# ML estimates for known or invented materials (not simulated directly)

crystal  space group  theory  refractive index at long wavelengths
BeCd₃S₄  P4̄3m  ML-r²SCAN shifted to the HSE06 gap  2.28
BaCs₂O₆Rh₂Sr  Cm  ML-r²SCAN shifted to the HSE06 gap  2.09
Fe₂O₈W₃  C2/c  ML-r²SCAN+U shifted to the HSE06 gap  2.47
GdKO₈S₂  P2/c  ML-r²SCAN shifted to the HSE06 gap  1.598